Machine-learning estimates, not calculations

At the surrogate HSE06 level, a nearest-neighbor pair of a Mn interstitial and a Ni_Hf substitution in polar orthorhombic HfO2 (remark: shallow levels aren't counted) shows a +2/+1 level, VBM-referenced of 1.81 eV. At the ML-predicted HSE06 level, Re on Si's site next to Sn on Si's site in α-quartz SiO2 (remark: shallow levels aren't counted) shows a thermodynamic 0/-1 level above the valence band of 5.73 eV. According to ML-r2SCAN, the +1 state of the Ni interstitial in SrTiO3 (I4/mcm) (tetragonal) has a long-range migration barrier of 1.71 eV. At the ML-estimated HSE06 level, the Zn_Al-N_i pair in θ-Al2O3 (remark: shallow levels aren't counted) shows a E(-1/-2) − E_VBM of 3.76 eV. According to estimated r2SCAN, migration of the vanadium interstitial in zircon-type ZrSiO₄ (I4₁/amd) (2+ charge state) has a migration barrier of 0.55 eV. According to estimated HSE06, S on C's site next to Zn on C's site in 4H-SiC (P63mc) (remark: shallow levels aren't counted) has a ε(+2/+1) above the valence band maximum of 0.5 eV. At the ML-predicted HSE06 level, Pt on Si's site next to interstitial N in diamond cubic Si shows a binding energy (positive if they attract) (Fermi level at the valence band's top) of 0.87 eV. At the ML-estimated HSE06 level, Al on Ti's site next to Mn on Ti's site in anatase TiO2 (I41/amd) shows a fixed-charge binding energy for Al_Ti(-1) + Mn_Ti(+3) → Al_Ti–Mn_Ti(+2) of 0.43 eV. At the ML-HSE06 level, Se in place of one O atom paired with the Ga vacancy in beta-Ga2O3 (remark: shallow levels aren't counted) shows a 0/-1 thermodynamic level (from VBM) of 2.63 eV. According to surrogate HSE06, a complex of an interstitial Be atom and a single N interstitial at nearest-neighbour separation in wurtzite GaN has a neutral-state association energy of 3.25 eV. According to ML-HSE06, C on Zn's site next to In on Zn's site in zinc-blende ZnSe (F-43m) (remark: shallow levels aren't counted) has a transition level above valence band (+3/+1) of 0.9 eV. According to ML-estimated HSE06, the La_Be-Zr_Be complex in wurtzite BeO (P63mc) (remark: shallow levels aren't counted) has a transition level above valence band (+1/0) of 7.46 eV.